Surrogate-model predictions

film of tetragonal Fe2B(101) on body-centered cubic Nb(110)
functional: ML-predicted r2SCAN+rVV10
work of separation: 4.62 J/m²

P21 Te2O5(001) on F-43m BeS(110)
functional: ML-predicted r2SCAN+rVV10
work of separation: 1.18 J/m²

film of trigonal ZrTe2(0001) on orthorhombic Ca3SiO(110)
functional: ML-predicted r2SCAN+rVV10
remark: this method failed a lab check: work of separation
work of separation: 1.04 J/m²

interface between Sr(111) and rutile-structured GeO2(101)
functional: ML-predicted r2SCAN+rVV10
remark: this method failed a lab check: a work of adhesion's change between two substrates
work of separation: 3.56 J/m²

interface between Sr(111) and YAlO3(001)
functional: ML-predicted r2SCAN+rVV10
remark: this method failed a lab check: a work of adhesion's change between two substrates
work of separation: 0.99 J/m²

film of face-centered cubic Au(111) on α-Tl(0001)
functional: ML-predicted r2SCAN+rVV10
work of separation: 1.54 J/m²

Cmcm CaAg(001) on Im-3m Ta(110)
functional: ML-predicted r2SCAN+rVV10
work of separation: 2.18 J/m²

film of monoclinic V2O5(001) on C54 RuAl2(111)
functional: ML-predicted r2SCAN+rVV10
work of separation: 2.62 J/m²

film of body-centered cubic Nb(110) on rhombohedral Cs2O(10-14)
functional: ML-predicted r2SCAN+rVV10
remark: this method failed a lab check: work of separation
work of separation: 1.42 J/m²

film of tetragonal Y2BiO2(001) on hexagonal Nb2GaC(0001)
functional: ML-predicted r2SCAN+rVV10
work of separation: 3.11 J/m²

film of orthorhombic LaScO3(001) on orthorhombic RuAs2(010)
functional: ML-predicted r2SCAN+rVV10
work of separation: 0.99 J/m²

film of chalcopyrite AgAlTe2(110) on β-TeO3(11-20)
functional: ML-predicted r2SCAN+rVV10
work of separation: 2.28 J/m²

film of cubic Ni3Ge(100) on wolframite-type ZnWO4(110)
functional: ML-predicted r2SCAN+rVV10
remark: this method failed a lab check: work of separation
work of separation: 1.75 J/m²

film of face-centered cubic Ac(110) on tetragonal Sn(101)
functional: ML-predicted r2SCAN+rVV10
work of separation: 2.18 J/m²

film of monoclinic Sr2B2O5(001) on orthorhombic Bi2SiO5(100)
functional: ML-predicted r2SCAN+rVV10
work of separation: 1.23 J/m²

film of orthorhombic CrB(111) on hexagonal Y5Ge3(10-10)
functional: ML-predicted r2SCAN+rVV10
work of separation: 3.18 J/m²

film of B2 LiTl(110) on tetragonal AgYTe2(100)
functional: ML-predicted r2SCAN+rVV10
remark: this method failed a lab check: work of separation
work of separation: 0.8 J/m²

film of NaCl-type NdTe(100) on rhombohedral Ba2NF(10-14)
functional: ML-predicted r2SCAN+rVV10
remark: this method failed a lab check: work of separation
work of separation: 0.78 J/m²

film of orthorhombic YGe(010) on orthorhombic SrN6(011)
functional: ML-predicted r2SCAN+rVV10
remark: this method failed a lab check: work of separation
work of separation: 0.91 J/m²

film of orthorhombic TiSi(210) on trigonal Ti6O(10-10)
functional: ML-predicted r2SCAN+rVV10
work of separation: 3.58 J/m²

P63/mmc Ru(0001) on P63/mmc Mo2GaC(0001)
functional: ML-predicted r2SCAN+rVV10
work of separation: 5.75 J/m²

film of cubic RuTe2(110) on cubic CeO2(110)
functional: ML-predicted r2SCAN+rVV10
work of separation: 0.84 J/m²

film of cubic LaSn3(110) on cubic Fe3O4(110)
functional: ML-predicted r2SCAN+rVV10
work of separation: 1.59 J/m²

Cmce Ga(111) on P63/mmc V2AlC(10-10)
functional: ML-predicted r2SCAN+rVV10
work of separation: 2.16 J/m²

film of B2 ThTe(100) on cubic RuSi(100)
functional: ML-predicted r2SCAN+rVV10
remark: this method failed a lab check: work of separation
work of separation: 4.26 J/m²

film of hexagonal Zr(10-11) on hexagonal BeO(11-20)
functional: ML-predicted r2SCAN+rVV10
remark: this method failed a lab check: work of separation
work of separation: 1.19 J/m²

film of tetragonal TaO2(110) on hexagonal VP(10-10)
functional: ML-predicted r2SCAN+rVV10
work of separation: 1.29 J/m²

R3m NiS(02-21) on P4/mbm Hf3Si2(100)
functional: ML-predicted r2SCAN+rVV10
work of separation: 3.49 J/m²

film of orthorhombic WP2(021) on tetragonal BaWO4(112)
functional: ML-predicted r2SCAN+rVV10
remark: this method failed a lab check: work of separation
work of separation: 0.61 J/m²

Fm-3m YSe(100) on I-4 Zr3Te(110)
functional: ML-predicted r2SCAN+rVV10
work of separation: 1.83 J/m²

Cmcm ZrSi2(001) on P42/mnm MoO2(100)
functional: ML-predicted r2SCAN+rVV10
work of separation: 1.79 J/m²

film of tetragonal K2PdCl4(001) on orthorhombic Cs2P3(001)
functional: ML-predicted r2SCAN+rVV10
work of separation: 0.66 J/m²